Estimated by a model fitted to DFT

1. tetragonal CuInSe2(110) with a hexagonal NiAs(10-11) overlayer: surrogate r2SCAN+rVV10 (remark: this method failed a lab check: work of separation) W_sep 1.29 J/m²
2. SnSe(100) (Pnma) with a tetragonal KAlF4(102) overlayer: surrogate r2SCAN+rVV10 W_sep 0.2 J/m²
3. Li(110) bonded to Ta-terminated 211 MAX-structured Ta2AlC(0001): surrogate r2SCAN+rVV10 (remark: this method has passed no lab check, and failed one on pairs that react) W_sep 2.31 J/m²
4. I41md TaP(103) on Cmmm Nb5B6(010): surrogate r2SCAN+rVV10 W_sep 4.54 J/m²
5. tetragonal Cu2HgGeS4(001) with a tetragonal Ba2SnO4(001) overlayer: surrogate r2SCAN+rVV10 W_sep 0.57 J/m²
6. tetragonal Cr5B3(101) with an oP10-CrB4(101) overlayer: surrogate r2SCAN+rVV10 W_sep 4.71 J/m²
7. Im-3m Cr(100) on Pm-3m Ni3Si(110): surrogate r2SCAN+rVV10 W_sep 4.41 J/m²
8. orthorhombic Zr3AlN(001) with a hexagonal V2AlC(0001) overlayer: surrogate r2SCAN+rVV10 W_sep 3.88 J/m²
9. trigonal SrGeTeO6(0001) with a tetragonal GeO2(110) overlayer: surrogate r2SCAN+rVV10 W_sep 0.56 J/m²
10. Fd-3m LaPt2(110) on F-43m ZnS(110): surrogate r2SCAN+rVV10 (remark: this method failed a lab check: work of separation) W_sep 1.67 J/m²
11. γ-Li3PO4(100) with a cubic YZn(110) overlayer: surrogate r2SCAN+rVV10 (remark: this method failed a lab check: work of separation) W_sep 1.23 J/m²
12. NiAs-type RhTe(10-10) with a tetragonal Ni2B(101) overlayer: surrogate r2SCAN+rVV10 W_sep 2.27 J/m²
13. tetragonal TiGa3(101) with a Chevrel-phase Mo3Te4(01-12) overlayer: surrogate r2SCAN+rVV10 W_sep 1.42 J/m²
14. rhombohedral CrGeTe3(0001) with a rhombohedral Sr2NBr(0001) overlayer: surrogate r2SCAN+rVV10 W_sep 0.19 J/m²
15. CsCl-type PrHg(110) with a L12 ScRh3(110) overlayer: surrogate r2SCAN+rVV10 W_sep 3.83 J/m²
16. rhombohedral NiS(10-11) with a cubic Ir(111) overlayer: surrogate r2SCAN+rVV10 W_sep 2.68 J/m²
17. Ni(111) bonded to FeSi-structured CoSi(110): surrogate r2SCAN+rVV10 (remark: this method has passed no lab check, and failed one on pairs that react) W_sep 3.9 J/m²
18. P213 PtAl(110) on R-3c Ni3C(01-12): surrogate r2SCAN+rVV10 W_sep 3.73 J/m²
19. cubic AuZn(100) with a hexagonal TaB2(0001) overlayer: surrogate r2SCAN+rVV10 W_sep 3.67 J/m²
20. P63/mcm Nb5N6(10-10) on I-42m Cu2WS4(001): surrogate r2SCAN+rVV10 (remark: this method failed a lab check: work of separation) W_sep 1.41 J/m²
21. fcc Rh(111) with a bcc V(111) overlayer: surrogate r2SCAN+rVV10 W_sep 5.74 J/m²
22. trigonal Ta2C(01-11) with a CrB-type NiB(010) overlayer: surrogate r2SCAN+rVV10 W_sep 3.83 J/m²
23. P-6m2 MoC(10-10) on Fd-3m LiGa(111): surrogate r2SCAN+rVV10 W_sep 2.1 J/m²
24. cubic Hg3S2Cl2(100) with a fcc Co(111) overlayer: surrogate r2SCAN+rVV10 (remark: this method failed a lab check: work of separation) W_sep 2.24 J/m²